Machine-learning estimates, not calculations

estimated HSE06 run on diamond (C), Cu_C-Li_i complex (remark: shallow levels aren't counted) finished: thermodynamic 0/-1 level above the valence band = 2.39 eV
surrogate HSE06 run on α-Al2O3, nearest-neighbor pair of a Mn interstitial and an In atom occupying an Al site (remark: shallow levels aren't counted) finished: transition level above valence band (+3/+2) = 1.67 eV
surrogate HSE06 run on ferroelectric orthorhombic HfO2, Hf monovacancy in the first coordination shell of W on the Hf sublattice (remark: shallow levels aren't counted) finished: (0/-2) level measured from the valence band maximum = 1.54 eV
ML-estimated HSE06 run on beta-Ga2O3 (space group C2/m), Ag atom occupying a Ga site paired with a Be_Ga substitution finished: binding energy for Ag_Ga(0) + Be_Ga(0) → Ag_Ga–Be_Ga(0) = 0.73 eV
estimated HSE06 run on bixbyite Y2O3, Ca substituting for Y paired with Mg at an Y site finished: binding energy (positive if they attract) (Ca_Y(-1) + Mg_Y(+1) → Ca_Y–Mg_Y(0)) = 0.79 eV
estimated HSE06 run on ZrO2, Fe interstitial in charge state +3, tetragonal finished: hopping barrier for long-range diffusion = 1.92 eV
ML-r2SCAN run on GeO2, La interstitial [+3], rutile finished: migration barrier = 2.13 eV
ML-HSE06 run on zircon, ZrSiO4, Mo on Zr's site next to Si on O's site (remark: shallow levels aren't counted) finished: position of the +5/+4 level above the VBM = 1.89 eV
estimated HSE06 run on zinc-blende GaAs, Ag on Ga's site next to Si on As's site (remark: shallow levels aren't counted) finished: transition level above valence band (0/-1) = 0.05 eV
surrogate HSE06 run on diamond cubic Si (space group Fd-3m), complex of substitutional Ge on the Si sublattice and Pt on the Si site finished: fixed-charge binding energy for Ge_Si(0) + Pt_Si(+2) → Ge_Si–Pt_Si(+2) = 0.01 eV
ML-HSE06 run on α-quartz SiO2, complex of substitutional Li on the Si site and a single C atom replacing Si at nearest-neighbour separation finished: association energy for C_Si(0) + Li_Si(-2) → C_Si–Li_Si(-2) = 1.11 eV
ML-predicted HSE06 run on GaP (space group F-43m), interstitial As diffusion, zinc-blende, charge +3 finished: energy barrier for diffusion (excluding formation) = 1.54 eV